Surrogate-model predictions for possibly hypothetical materials.

ML-r²SCAN+rVV10 with HSE06 band edges run on silver(111)/disilicon dinitride oxide (110) finished: electron barrier height = 4.32 eV
ML-r²SCAN+rVV10 with HSE06 band edges run on Ir(001) on TeO2(101) (paratellurite structure) finished: electron barrier height = 2.12 eV
ML-r²SCAN+rVV10 with HSE06 band edges run on palladium(001)/tantalum pentoxide (100) finished: electron barrier height = 1.10 eV
ML-r²SCAN+rVV10 with HSE06 band edges run on thallium(0001)/zinc gallate (001) finished: electron barrier height = 0.70 eV